Estimated by a model fitted to DFT

| Crystal | Functional | Remark | Result |
|---|---|---|---|
| Ba$_4$Sb$_2$O(001) (I4/mmm)/Gd$_3$NbO$_7$(010) (Cmcm) junction | estimated r²SCAN+rVV10 | - | separation work 0.85 J m-2 |
| ThTe(110) (Pm$\bar{3}$m)/NaI(100) (Fm$\bar{3}$m) junction | estimated r²SCAN+rVV10 | this method failed a lab check: work of separation | separation work 0.4 J m-2 |
| ZrS$_2$(0001) (P$\bar{3}$m1)/Sb$_2$Te$_2$Se(0001) (R$\bar{3}$m) junction | estimated r²SCAN+rVV10 | - | separation work 0.27 J m-2 |
| I4/m Nb5Te4(110) on Pnma ZrGe(001) | estimated r²SCAN+rVV10 | - | separation work 1.16 J m-2 |
| Dy(0001) (P6$_3$/mmc)/PtGe$_2$(101) (Pnnm) junction | estimated r²SCAN+rVV10 | - | separation work 3.22 J m-2 |
| TiTc(100) (Pm$\bar{3}$m)/K$_3$AuO(110) (Pm$\bar{3}$m) junction | estimated r²SCAN+rVV10 | this method failed a lab check: work of separation | separation work 1.43 J m-2 |
| HfMo$_2$(100) (Fd$\bar{3}$m)/YSe(100) (Fm$\bar{3}$m) junction | estimated r²SCAN+rVV10 | - | separation work 2.07 J m-2 |
| Re(0001)/Ta-terminated aluminium diboride-type TaB$_2$(0001) | estimated r²SCAN+rVV10 | this method has passed no lab check, and failed one on pairs that react | ideal work of separation (W$_{sep}$) 5.7 J m-2 |
| I41md NbP(001) on Fm-3m Cs2ZrCl6(100) | estimated r²SCAN+rVV10 | this method failed a lab check: work of separation | separation work 0.44 J m-2 |
| Cmce Ga(001) on P63/mmc Zr(0001) | estimated r²SCAN+rVV10 | - | separation work 3.27 J m-2 |
| TiSe$_2$(0001) (P$\bar{3}$m1)/Ti$_3$AlC(100) (Pm$\bar{3}$m) junction | estimated r²SCAN+rVV10 | - | separation work 1.59 J m-2 |
| Pb(100) (Fm$\bar{3}$m)/IrO$_2$(110) (P4$_2$/mnm) junction | estimated r²SCAN+rVV10 | - | separation work 1.8 J m-2 |
| YN(100) (Fm$\bar{3}$m)/KErTe$_2$(10$\bar{1}$1) (R$\bar{3}$m) junction | estimated r²SCAN+rVV10 | - | separation work 0.36 J m-2 |
| TaS$_2$(0001) (P6$_3$/mmc)/ZnSnF$_6$(01$\bar{1}$2) (R$\bar{3}$) junction | estimated r²SCAN+rVV10 | this method failed a lab check: work of separation | separation work 0.2 J m-2 |
| SrRuO$_3$(010) (Pnma)/RbBr(100) (Fm$\bar{3}$m) junction | estimated r²SCAN+rVV10 | this method failed a lab check: work of separation | separation work 0.53 J m-2 |
| P42/mnm RuO2(110) on Pbam Y4C5(110) | estimated r²SCAN+rVV10 | - | separation work 3.19 J m-2 |